Crystal, Method, Remark, Predicted Tauc gap [eV]
a-HfAgSbS (atomic ratio Hf:Ag:Sb:S = 22:9:52:17), ML-r²SCAN with HSE06's shift, a learned potential made the glass; this method failed a lab check, 0.91
amorphous Al52Ta48 oxide, ML-r²SCAN with HSE06's shift, a learned potential made the glass; this method failed a lab check, 4.89
a-ZnTaSe (atomic ratio Zn:Ta:Se = 44:33:23), ML-r²SCAN with HSE06's shift, a learned potential made the glass; this method failed a lab check, 2.24
a-GaSiS (atomic ratio Ga:Si:S = 13:56:31), ML-r²SCAN with HSE06's shift, a learned potential made the glass; this method failed a lab check, 1.45
amorphous Zr59Ti23Ba10Ni8 oxide, ML-r²SCAN with HSE06's shift, a learned potential made the glass; this method failed a lab check, 4.44
a-Al₁₈.₂Nb₁₅.₅O₆₆.₂, ML-r²SCAN with HSE06's shift, a learned potential made the glass; this method failed a lab check, 4.37
a-GaGeAsSe (atomic ratio Ga:Ge:As:Se = 30:12:9:49), ML-r²SCAN with HSE06's shift, a learned potential made the glass; this method failed a lab check, 1.37
a-GeSeS (atomic ratio Ge:Se:S = 50:26:24), ML-r²SCAN with HSE06's shift, a learned potential made the glass; this method failed a lab check, 0.88
amorphous Si60Y20La13Zr7 oxide, ML-r²SCAN with HSE06's shift, a learned potential made the glass; this method failed a lab check, 6.13
"a-Ga–Hf–O–N (25.5 at.% Ga, 14.3 at.% Hf, 47 at.% O and 13.2 at.% N)", ML-r²SCAN with HSE06's shift, a learned potential made the glass; this method failed a lab check, 3.64
amorphous Te59La41 oxide, ML-r²SCAN with HSE06's shift, a learned potential made the glass; this method failed a lab check, 3.79
amorphous Ga9Te91, ML-r²SCAN with HSE06's shift, a learned potential made the glass; this method failed a lab check, 0.54
amorphous K56Au44 oxide, ML-r²SCAN with HSE06's shift, a learned potential made the glass; this method failed a lab check, 3.09
amorphous Al29Si26B23Li22 oxide, ML-r²SCAN with HSE06's shift, a learned potential made the glass; this method failed a lab check, 6.75
a-AgTiTe (atomic ratio Ag:Ti:Te = 28:9:63), ML-r²SCAN with HSE06's shift, a learned potential made the glass; this method failed a lab check, 0.63
a-Ge₂₆.₇Sr₉.₉O₆₃.₄, ML-r²SCAN with HSE06's shift, a learned potential made the glass; this method failed a lab check, 4.38